Learned estimates of DFT results:

We ran ML-DFT-r2SCAN on NbSiSbMoRh (No. 12) and found that its bulk modulus is 182 GPa.
We ran ML-DFT-r2SCAN on Sr3V2ZnW3O14 (No. 1) and found that its bulk modulus is 139 GPa.